Estimates, from a fitted model

# ML-estimated bandgap [electron volts]; ML-estimated formation enthalpy [eV per atom]
Y0.02Bi1.98Se3 0.35, -0.30
Tl2Sn3(SbS5)2 1.7, -0.44
CaZn1.95Pt0.05As2 (P-3m1) 1.1, -0.74
KGePbS4 2.3, -0.74
Cs2MgBr4 6.0, -2.04
CrSeCl 1.4, -1.04
Rb2Mg5Ge4O14 5.3, -2.48
Ca3Si0.51Ge0.49O 0.8, -1.68
Cd3Na2Te4 2.0, -0.67
Ca0.54Cd0.46O 3.6, -2.38
Li9MgIn3O10 4.6, -2.12
AgSnTb3Se7 1.6, -1.44
Al0.8Ga0.2N 5.3, -1.47
Y1.8In0.2Mn2O7 1.8, -2.83
(NH4)2ZrCl6 4.6, -1.02
Mn1.88SiSe4Zn0.12 2.2, -0.74
Tm(LiTe)3 1.7, -1.29
SrFeBO4 2.3, -2.60
TlCuHgTiTe4 0.54, -0.40
TaCr2CuTeSe4 0.57, -0.63
Eu2MnGe2O7 2.7, -2.56
AgO0.8F0.2 1.2, -0.21
In0.73Ga1.27HgSe4 1.8, -0.59
LaTeO (Pnma) 1.1, -2.65
PbNCl 2.8, -0.34
Gd2FeMoO6 0.69, -2.81
HSeC3Cl 2.4, 0.18
Ba2CdSb2 0.75, -0.95
Yb0.7Nd0.3ClO 3.6, -3.39
Cd0.21Hg0.79Te 0.11, -0.22
YZnTe2 1.2, -1.18
PtBr4 1.3, -0.36